Surrogate-model predictions

According to surrogate HSE, As on Hf's site next to La on Hf's site in HfO2 in Pca21 has an Eb (As_Hf^+ + La_Hf^0 ⇌ (As_Hf–La_Hf)^+, energy cost of separating the pair) of 0.62 eV.
At the ML-predicted HSE level, the C_Ga-Ca_Ga complex in wurtzite gallium nitride in P6_3mc shows an Eb (C_Ga^+ + Ca_Ga^- ⇌ (C_Ga–Ca_Ga)^0, energy cost of separating the pair) of 1.17 eV.
According to surrogate HSE, the Fe_Ge-Fe_i complex in alpha-quartz germanium dioxide has an Eb (neutral pair from neutral constituents, energy cost of separating the pair) of 2.44 eV.
At the estimated HSE level, the Sc_Al-O_i complex in θ-alumina in C2/m shows an Eb (Sc_Al^0 + O_i^0 ⇌ (Sc_Al–O_i)^0, energy cost of separating the pair) of 0.4 eV.
According to ML-estimated HSE, B on Si's site next to interstitial O in alpha-quartz SiO2 in P3221 (remark: shallow levels aren't counted) has a (0/-) defect level above the top of the valence band of 3.25 eV.
According to ML-estimated HSE, vacancy-assisted diffusion of substitutional S on N sites in aluminum nitride in P6_3mc (wurtzite, net charge 0) has a migration barrier of 5.23 eV.
At the ML-estimated r²SCAN level, vacancy-assisted diffusion of substitutional Sr on Si sites in silicon carbide in P6_3mc (4H, doubly positive) shows a migration barrier of 4.9 eV.
According to ML-estimated HSE, the P_Si-Co_i complex in diamond cubic silicon in Fd-3m has an Eb (n-type limit, EF = Ec, energy cost of separating the pair) of 0.24 eV.
At the estimated HSE level, the La_B-Sr_B complex in h-boron nitride in P6_3/mmc (remark: shallow levels aren't counted) shows a (0/-) defect level above the top of the valence band of 2.76 eV.
At the ML-estimated HSE level, the Zn_Zr-C_i complex in monoclinic zirconia shows an Eb (Zn_Zr^2- + C_i^- ⇌ (Zn_Zr–C_i)^3-, energy cost of separating the pair) of 0.32 eV.
At the ML-estimated HSE level, the As_Se-Ba_W complex in 2H-tungsten diselenide in P6_3/mmc (remark: shallow levels aren't counted) shows a (0/-) defect level below the bottom of the conduction band of 0.92 eV.
At the ML-predicted HSE level, Sc on In's site next to Zr on In's site in bixbyite In2O3 in Ia-3 shows an Eb (neutral pair from neutral constituents, energy cost of separating the pair) of 0.08 eV.